Output of a DFT surrogate for possibly hypothetical materials (not calculations):

- melt-quenched amorphous SiO$_2$–CaO–B$_2$O$_3$ (64.6 mol% SiO$_2$, 29.6 mol% CaO, 5.8 mol% B$_2$O$_3$): ML-r2SCAN with HSE06's shift (remark: a learned potential made the glass; this method failed a lab check) estimated Tauc bandgap E$_g$ 6.72 eV
- hexagonal GeNiP$_2$(0001) slab in P6$_3$/mmc: ML-r2SCAN E$_{vac}$ − E$_F$ 4.96 eV
- CrFe2Pd9 in P4/mmm: ML-r2SCAN ω$_p$ 4.20 eV
- largely disordered Zr3Ir on amorphous ZrO2: ML-r2SCAN (remark: a learned potential made the glass) unrelaxed W$_{ad}$ 4.37 J m⁻²
- melt-quenched amorphous Hf$_{0.71}$Zr$_{0.29}$O$_{1.5}$N$_{0.33}$: ML-r2SCAN+rVV10 (remark: a learned potential made the glass) volumetric mass density 8.53 g/cc
- Fm-3m NaF(100) on P63mc CdS(10-10): ML-r2SCAN+rVV10 (remark: this method failed a lab check) work of separation 0.33 J m⁻²
- Cmcm TiSi2(010) on Pnma Bi2S3(100): ML-r2SCAN+rVV10 with HSE06 band edges (remark: this method failed a lab check) Schottky barrier height for electrons -0.16 eV
- Ge3Mo2O9 in P3: ML-r2SCAN+U effective mass of a hole (m*$_h$) 7.3 mₑ